# Approximate values from a learned model for materials that may not exist (not first-principles results)

We ran ML-r²SCAN on cubic PdAs3 in Im-3, No. 204 and found that its energy of formation is -0.20 eV per atom.
We ran ML-r²SCAN on monoclinic N2AlGe in P21/m, No. 11 and found that its energy of formation is -0.77 eV per atom.
We ran ML-r2SCAN+U on monoclinic V2MgYAc4O12 in P2, No. 3 and found that its energy of formation is -3.44 eV per atom.
When VWNi2B2 in Cm is calculated with ML-r²SCAN, the energy of formation is -0.47 eV per atom.
When trigonal IrAl6In4TlO18 in P312, No. 149 is calculated with ML-r2SCANh, the energy of formation is -2.39 eV per atom.
We ran ML-r²SCAN on tetragonal SnAgSeF in P4/nmm, No. 129 and found that its energy of formation is -1.00 eV per atom.
We ran ML-r2SCAN+rVV10 on Ba4Zr3Ti3S16 in P-4 and found that its energy of formation is -1.92 eV per atom.
We ran ML-r²SCAN on Y3MnTe6 in Cmc21 and found that its energy of formation is -1.31 eV per atom.
When ZnSr2Ge2O7 melilite is calculated with ML-r²SCAN, the energy of formation is -2.38 eV per atom.
We ran ML-r2SCAN+rVV10 on RbTcGeN4 in P-3m1 and found that its energy of formation is -0.16 eV per atom.
When Eu6Ta8O23 in Cmcm is calculated with ML-GGA-PBEsol, the energy of formation is -3.02 eV per atom.
We ran ML-r2SCAN+rVV10 on triclinic In10Zn2Mg3Te15Se5 in P1, No. 1 and found that its energy of formation is -0.62 eV per atom.
We ran ML-GGA-PBEsol on tetragonal Fe3GaAl4Sc2Li in P4/mmm, No. 123 and found that its energy of formation is -0.35 eV per atom.
We ran ML-r²SCAN on trigonal Au5Pd3Pt4 in P3m1, No. 156 and found that its energy of formation is -0.02 eV per atom.
When Rb4LiVCrI8Cl4 in P-1 is calculated with ML-r2SCAN+U+rVV10, the energy of formation is -1.39 eV per atom.
When monoclinic MnTi4Hf in C2/m, No. 12 is calculated with ML-r²SCAN, the energy of formation is -0.01 eV per atom.